Estimates, from a fitted model

ML-estimated band gap [electron-volts]
CaTiSiS5, 1.51
FePrCoO4, 1.75
Al0.8In0.2SbTeZn, 1.74
Sr2.85Ba0.15Ti2O7, 3.35
EuAuC2, 1.47
Cu2GeSe2.54S0.46 [Imm2], 1.00
Er2ZnO4, 4.63
GaSi3AgSe8, 2.52
Sr3Bi1.04In0.02B0.97O0.05, 0.49
K0.45Rb2.55N, 0.83
TaCu2.4Na0.6Se4, 2.28
LaAlTeO6, 4.95
Mg2Si0.05Sn0.95, 0.35
Ce4TbS9Sb, 1.71
Cs2Sn3(AsS5)2, 2.38
H0.05K0.95AlO2, 6.30
Cs3K3H8Pd, 3.50
Tl3TaS3.98Se0.02, 2.21
Sc0.85Ca0.15N, 1.38
BaTlS3, 2.08
Eu1.7Ca0.3ZnGe2S6O, 2.42
GeSbO3, 3.46
CaCd2P1.88Cl0.12, 1.62
Ba1.2Ca1.8Ag2Sn2S8, 2.12
K2Mo3SO13, 3.05
SrV2Ni1.4Zn0.6O8, 2.15
ZnMg4Te5 [F-43m], 3.02
NiBiS1.9BrO0.1, 0.99
Tl2SeBr6, 2.04
Ba2.7ClEu0.3FeS4, 1.57
Li3NbS3.8Se0.2, 2.81
Zn0.92Mg0.08O, 3.42